Machine-learning estimates, not calculations

* Fm3̄m TiC (100) on top of F4̄3m ZrCoBi (100): ML-estimated r2SCAN+rVV10 (remark: this method failed a lab check: work of separation) work of separation 2.04 J/m²